Within ML-r2SCAN with hybrid band edges, GaN covered by amorphous Y₀.₅P₀.₅O₁.₂₂N₀.₅₂ (remark: a learned potential made the glass; this method failed a lab check) is found to have a conduction band lineup (Y₀.₅P₀.₅O₁.₂₂N₀.₅₂ measured from GaN) of 2.73 eV.
GaN covered by amorphous Nb₀.₈Si₀.₂O₁.₆ was studied in ML-r2SCAN with hybrid band edges (remark: a learned potential made the glass; this method failed a lab check), where its conduction band lineup (Nb₀.₈Si₀.₂O₁.₆ measured from GaN) equals 0.84 eV.
amorphous Al0.5Tb0.5O0.91N0.39 on GaN was studied in ML-r2SCAN with hybrid band edges (remark: a learned potential made the glass; this method failed a lab check; 4f levels left out), where its conduction band lineup (Al₀.₅Tb₀.₅O₀.₉₁N₀.₃₉ measured from GaN) equals 1.37 eV.
GaN covered by amorphous Ti₀.₆Nb₀.₄O₂.₂ was studied in ML-r2SCAN with hybrid band edges (remark: a learned potential made the glass; this method failed a lab check), where its conduction band lineup (Ti₀.₆Nb₀.₄O₂.₂ measured from GaN) equals 0.70 eV.
Within ML-r2SCAN with hybrid band edges, GaN covered by amorphous La₀.₆Sn₀.₄O₁.₇ (remark: a learned potential made the glass; this method failed a lab check) is found to have a conduction band lineup (La₀.₆Sn₀.₄O₁.₇ measured from GaN) of 0.40 eV.
amorphous GaNbO4 on monolayer MoS2 was studied in ML-r2SCAN with hybrid band edges (remark: a learned potential made the glass; this method failed a lab check), where its conduction band lineup (GaNbO₄ measured from MoS₂) equals 0.92 eV.
GaN covered by amorphous Ta₀.₇Ga₀.₃Te₂.₂ was studied in ML-r2SCAN with hybrid band edges (remark: a learned potential made the glass; this method failed a lab check), where its conduction band lineup (Ta₀.₇Ga₀.₃Te₂.₂ measured from GaN) equals 0.86 eV.
GaN covered by amorphous Zr₀.₉Si₀.₁O₂ was studied in ML-r2SCAN with hybrid band edges (remark: a learned potential made the glass; this method failed a lab check), where its conduction band lineup (Zr₀.₉Si₀.₁O₂ measured from GaN) equals 1.54 eV.
Within ML-r2SCAN with hybrid band edges, GaN covered by amorphous Sc₀.₈P₀.₂O₁.₇ (remark: a learned potential made the glass; this method failed a lab check) is found to have a conduction band lineup (Sc₀.₈P₀.₂O₁.₇ measured from GaN) of 2.52 eV.
amorphous Nb0.6Al0.4O2.1 on In2AsP was studied in ML-r2SCAN with hybrid band edges (remark: a learned potential made the glass; this method failed a lab check), where its conduction band lineup (Nb₀.₆Al₀.₄O₂.₁ measured from In₂AsP) equals 2.05 eV.
Within ML-r2SCAN with hybrid band edges, Si₃Ge covered by amorphous Sc₀.₇Al₀.₃O₁.₅ (remark: a learned potential made the glass; this method failed a lab check) is found to have a conduction band lineup (Sc₀.₇Al₀.₃O₁.₅ measured from Si₃Ge) of 2.00 eV.
amorphous Si0.8Ba0.2O1.8 on GaN was studied in ML-r2SCAN with hybrid band edges (remark: a learned potential made the glass; this method failed a lab check), where its conduction band lineup (Si₀.₈Ba₀.₂O₁.₈ measured from GaN) equals 3.20 eV.
Within ML-r2SCAN with hybrid band edges, Ge covered by amorphous Ba₀.₆Hf₀.₄O₁.₄ (remark: a learned potential made the glass; this method failed a lab check) is found to have a conduction band lineup (Ba₀.₆Hf₀.₄O₁.₄ measured from Ge) of 2.44 eV.
WS₂ monolayer covered by amorphous Si₀.₇Sr₀.₃Se₁.₇ was studied in ML-r2SCAN with hybrid band edges (remark: a learned potential made the glass; this method failed a lab check), where its conduction band lineup (Si₀.₇Sr₀.₃Se₁.₇ measured from WS₂) equals 1.51 eV.
Within ML-r2SCAN with hybrid band edges, amorphous Hf0.6Sc0.4O1.1N0.47 on 4H-SiC (remark: a learned potential made the glass; this method failed a lab check) is found to have a conduction band lineup (Hf₀.₆Sc₀.₄O₁.₁N₀.₄₇ measured from 4H-SiC) of 0.12 eV.
Within ML-r2SCAN with hybrid band edges, GaN covered by amorphous Be₀.₇Hf₀.₃O₁.₃ (remark: a learned potential made the glass; this method failed a lab check) is found to have a conduction band lineup (Be₀.₇Hf₀.₃O₁.₃ measured from GaN) of 2.47 eV.
Ge covered by amorphous Tm₂O₃ was studied in ML-r2SCAN with hybrid band edges (remark: a learned potential made the glass; this method failed a lab check; 4f levels left out), where its conduction band lineup (Tm₂O₃ measured from Ge) equals 2.61 eV.
Within ML-r2SCAN with hybrid band edges, GaN covered by amorphous Tb₀.₈Be₀.₂O₁.₄ (remark: a learned potential made the glass; this method failed a lab check; 4f levels left out) is found to have a conduction band lineup (Tb₀.₈Be₀.₂O₁.₄ measured from GaN) of 1.49 eV.
Within ML-r2SCAN with hybrid band edges, amorphous Y0.7Si0.3O1.41N0.16 on GaN (remark: a learned potential made the glass; this method failed a lab check) is found to have a conduction band lineup (Y₀.₇Si₀.₃O₁.₄₁N₀.₁₆ measured from GaN) of 2.05 eV.
amorphous Be0.7Hf0.3O1.3 on monolayer MoTe2 was studied in ML-r2SCAN with hybrid band edges (remark: a learned potential made the glass; this method failed a lab check), where its conduction band lineup (Be₀.₇Hf₀.₃O₁.₃ measured from MoTe₂) equals 2.59 eV.
Within ML-r2SCAN with hybrid band edges, amorphous Si0.7Y0.3O1.85 on monolayer MoTe2 (remark: a learned potential made the glass; this method failed a lab check) is found to have a conduction band lineup (Si₀.₇Y₀.₃O₁.₈₅ measured from MoTe₂) of 2.16 eV.
amorphous Y0.7Nb0.3O1.8 on SiGe was studied in ML-r2SCAN with hybrid band edges (remark: a learned potential made the glass; this method failed a lab check), where its conduction band lineup (Y₀.₇Nb₀.₃O₁.₈ measured from SiGe) equals 1.41 eV.
Within ML-r2SCAN with hybrid band edges, GaN covered by amorphous Nb₀.₈Y₀.₂O₂.₃ (remark: a learned potential made the glass; this method failed a lab check) is found to have a conduction band lineup (Nb₀.₈Y₀.₂O₂.₃ measured from GaN) of 0.94 eV.
amorphous Zn0.8Ti0.2O1.2 on GaN was studied in ML-r2SCAN with hybrid band edges (remark: a learned potential made the glass; this method failed a lab check), where its conduction band lineup (Zn₀.₈Ti₀.₂O₁.₂ measured from GaN) equals 0.09 eV.